Estimates only: a machine-learned model predicted what each named method would give, and no value below is a calculation or measurement. Some random noise has been added.

If ML-estimated HSE06 is used for germanium containing an extra Li atom between lattice sites attached to a complex of one vacancy and four Te on adjoining lattice sites (remark: all defects neutral), the resulting incremental interstitial binding energy is 0.4 eV.
Based on ML-estimated HSE06, the neutral-pair binding energy (positive when the pair is more stable than its separate neutral parts) for an extra Ni atom between lattice sites and W at an interstitial site in adjacent positions in the SiGe, ordered as zinc blende (the real alloy is random) lattice is estimated at 1.17 eV.
Density functional theory with ML-estimated r2SCAN puts the energy of segregation (dopant at the optimal interface site minus dopant in the semiconductor) for the As-on-Si substitution at the Ir (fcc)/Si(110) interface (remark: an idealized interface) at about -0.6 eV.
According to ML-estimated r2SCAN, the segregation energy for the Au interstitial at the Si(111) face beneath a layer of MoNi4 (relaxed from COD 1523776) (remark: an idealized interface) equals -1.67 eV.
Q: What is the ML-estimated r2SCAN best-site segregation energy (interface minus semiconductor interior) for one Au atom in an interstitial position at the boundary between SiGe(001) and a film of TiNi2Ga (remark: an idealized interface)? A: -1.48 eV.
In the ML-estimated r2SCAN description of the Cr(110)/LaOBr(001) (matlockite structure) interface with Cr at a dose of 1.2e15 cm^-2 (remark: not checked against measurements), the relaxed work of separation (impurity left on the energetically preferred surface) is about 0.3 J/m2.
With ML-estimated r2SCAN, the relaxed work of adhesion for the Cr(110)/scheelite-type PbWO4(101) boundary decorated with 1.2e15 atoms/cm² of C (remark: not checked against measurements) is 0.40 J/m².
Evaluating the interfacial segregation energy (energy at the preferred interface site, taking the semiconductor interior as zero) for a single C interstitial placed at the WSi2-on-SiGe(001) interface (remark: an idealized interface) with ML-estimated r2SCAN gives -2.9 eV.
The entry for one Al atom in place of a host Si atom where TiAl2 meets Si(111) (remark: an idealized interface) records the ML-estimated r2SCAN interface segregation energy as about -1.6 eV.
Estimated segregation energy (final minus initial energy as the dopant leaves the semiconductor interior for the best interface site) for Sn on a host lattice site at the interface of Hf on Si(001) (remark: an idealized interface) (ML-estimated r2SCAN): -0.18 eV.
We report the ML-estimated r2SCAN+rVV10 work of separation for a film of Al(111) on B-ended aluminium diboride-type HfB2(0001) with 13.5 atoms/nm² of F at the interface (remark: this method has passed no lab check, and failed one on pairs that react) as 2.3 J/m².
Entry for Cr at an interstitial site and an extra Ti atom between lattice sites on neighbouring sites in quartz-type GeO2 (remark: all defects neutral): ML-estimated HSE06 defect-pair binding energy = 0.1 eV.
Within ML-estimated r2SCAN+rVV10, the relaxed adhesion energy (work per area to split the interface, minimized over which surface keeps the impurity) for Cd(0001) on FeSi-type CoSi(110) with C at a coverage of 0.82 ML where the two meet (remark: this method has passed no lab check, and failed one on pairs that react) comes to about 0.72 J/m².
Next is the Ag(001)-on-paratellurite-type TeO2(101) interface carrying Mg impurities at 3.5e14 cm⁻² (remark: not checked against measurements), where ML-estimated r2SCAN puts the interfacial work of separation at 0.5 J/m2.
Applied to SiGe, ordered as zinc blende (the real alloy is random) with the W interstitial sitting right next to Br substituting for Si, ML-estimated HSE06 gives the association energy (energy released on pairing, with all species neutral) as about 1.7 eV.
